Machine-learning estimates, not calculations

| crystal | case | theory | Eb (positive if bound) for Mo_Hf′ + Cu_i^{•} → (Mo_Hf-Cu_i)^{×} [eV] |
|---|---|---|---|
| monoclinic hafnium dioxide | Mo_Hf-Cu_i | ML-HSE | 0.77 |